| crystal | symmetry | method | remark | ω_max(Γ) [cm⁻¹] |
|---|---|---|---|---|
| AuInO₂ | R3̄m, rhombohedral | ML-r2SCAN | without LO-TO splitting | 657 |